Estimates from a network trained on simulations (not first-principles results)

ML-r2SCAN meta-GGA predicts that the (051) surface plane of Al4Sr2Ba (space group Immm, orthorhombic) has a surface energy of 0.64 J/m². ML-r2SCAN meta-GGA predicts that dilute-limit Ag incorporation in A15 Mo has a heat of solution from its element of 1.60 eV. ML-r2SCAN+rVV10 predicts that the (11-23) surface plane of Gd3P2C4Cl24 (space group R3m, rhombohedral) has an ionization potential of 6.77 eV. an ML model of a dielectric-dependent hybrid+SOC gives a LaScO3/PbZrO3 heterostructure on SrTiO3(001) (remark: this method failed a lab check) a hole barrier from the first layer into the second of -0.79 eV.